Estimates, from a fitted model

For each compound: ML-estimated thermal conductivity [W m⁻¹ K⁻¹]; ML-estimated formation enthalpy [eV/atom]; ML-estimated Young's modulus [gigapascals]; ML-estimated temperature of fusion [K]
DyCu0.85Ag0.15S2: 0.95, -1.6, 83, 1496
LiCr1.5Sn0.5Se4: 1.29, -0.8, 59, 1162
ZnSiPAs [I-42d]: 12.3, -0.35, 127, 1505
Sr₃CaSe₄: 4.78, -2.3, 74, 2143
Sc₀.₀₅Ga₁.₉₅O₃: 9.1, -2.3, 220, 1966
Nd3Co3Bi4: 1.45, -0.57, 94, 1436
TbVPNO₅: 3.18, -2.7, 128, 1591
Cs₄RuO₄: 0.93, -1.5, 31.0, 1027
Cs₅V₃B₂O₁₃: 1.38, -2.5, 38.9, 1182
Co5BiB2: 11.1, -0.11, 182, 1365
Cs₂ZrWO₆: 2.37, -2.8, 142, 1904
Hf₃Ni₅Sb₅: 9.7, -0.58, 139, 1533
Na₃CeIn₉As₈P₃: 1.73, -0.46, 57, 1111
TiHg₂WO₆: 1.35, -2.0, 80, 1091
orthorhombic CuBiCl₂O [Cmcm]: 0.78, -1.0, 55, 845
Al₀.₇₄Ga₀.₂₆N: 30.9, -1.4, 305, 2439